Approximate values: calculated results with some random noise added.

If approximate r²SCAN is used for diffusion of nickel-site tantalum via nickel vacancies in Ni (Fm$\bar{3}$m, no. 225, fcc), the resulting vacancy formation energy E$_f$ is 1.4 eV.
Within the approximate r²SCAN approximation, the segregation energy from bulk Si for interfacial O_i in Si$_{0.5}$Ge$_{0.5}$/Si(111) (impurity sheet density 1.95×10¹⁴ cm⁻²) (remark: the alloy is an ordered stand-in) takes the value -0.29 eV.
What does approximate HSE06 give for the barrier to migration in the [0 0 1] direction of interstitial indium diffusion in GeO$_2$ (P3$_1$21, no. 152, α-quartz, 3+ charge state)? about 0.24 eV.
Within the approximate HSE06 approximation, the E$_{bind}$ (> 0 is attractive) for neutral defects for a pair made of silicon substituting for germanium and hafnium substituting for germanium ($\mathrm{Si_{Ge}}$–$\mathrm{Hf_{Ge}}$) in quartz-type GeO$_2$ takes the value about -0.15 eV.
What does approximate r2SCAN+rVV10 with HSE06 band edges give for the VBM of RbH relative to InGaO$_3$ of Fm-3m RbH(100) on P63/mmc InGaO3(11-20)? 0.8 eV.
Evaluating the (0/−2) thermodynamic transition level above the valence band edge for a pair made of an interstitial hydrogen atom and beryllium substituting for boron ($\mathrm{H_{i}}$–$\mathrm{Be_{B}}$) in h-BN (P6$_3$/mmc, no. 194) with approximate PBE0 gives about 4.76 eV.
Within the approximate HSE06 with spin–orbit coupling approximation, the VBM of GaAs relative to In$_{0.1875}$Al$_{0.5}$Ga$_{0.3125}$As for a GaAs/In$_{0.1875}$Al$_{0.5}$Ga$_{0.3125}$As heterostructure (substrate: GaAs(110)) takes the value about -0.04 eV.
